* Rh3La2Se2 (001) surface [C2/m]: ML-RPBE adsorption energy of OH calculated with the RPBE functional -0.78 eV
* 62MgO–31ZrO2–7SiO2 glass (mol%): ML-r2SCAN with HSE06's shift (remark: a learned potential made the glass; this method failed a lab check) predicted Tauc gap energy ET 5.35 eV
* RhPSe4 [P-1]: ML-r2SCAN+rVV10 effective mass (holes) 1.73 mₑ
* P8H20O2Sn2 [P-1]: ML-r2SCAN+rVV10 effective mass (holes) 2.56 mₑ
* GaAs0.5625Sb0.4375/InAs0.1875P0.8125 heterostructure grown on InP(001): ML-HSE06 with spin–orbit coupling (remark: this method failed a lab check) VBM of GaAs0.5625Sb0.4375 relative to InAs0.1875P0.8125 0.66 eV
* Ge48N33W19 glass: ML-DFT-r2SCAN (remark: a learned potential made the glass; the modulus is about 15% above a fully relaxed glass's) elastic modulus (E) 101 GPa
* hexagonal WN(0001) covered by CaF2-type NiSi2(111): ML-r2SCAN+rVV10 (remark: this method failed a lab check) work of separation 4.63 J m⁻²
* Ca3InSi2Os2O12 [Pnc2]: ML-DFT-r2SCAN bulk modulus K 148 GPa
* Sr2Mn3Ni [P63/mmc]: ML-DFT-r2SCAN bulk modulus K 40.1 GPa
* GaP(001) covered by ZrNi: ML-DFT-r2SCAN interfacial energy γ -0.49 J m⁻²
* 61.5TeO2–18.3Nb2O5–20.1ZrO2 glass (mol%): ML-r2SCAN+rVV10 (remark: a learned potential made the glass) energy of formation -2.11 eV atom⁻¹
* RaGa2SiS6 [C2]: ML-DFT-r2SCAN effective mass (holes) 1.58 mₑ
* amorphous Ta0.9Al0.1O1.75N0.44 on monolayer WS2: ML-r2SCAN with hybrid band edges (remark: a learned potential made the glass; this method failed a lab check) conduction band offset (CBO, Ta0.9Al0.1O1.75N0.44 minus WS2) 0.45 eV
* IrO2(110) contact to single-layer MoSi2N4: ML-r2SCAN+rVV10 ideal work of separation (unrelaxed) 0.51 J m⁻²
* Bi2InTe4Br [C2/m]: ML-r2SCAN+D4 modulus of elasticity in shear 13.4 GPa
* FeSc3S6 [R3], S diffusion via vacancies, path: the easiest: ML-r2SCAN on a learned potential's paths migration barrier 1.01 eV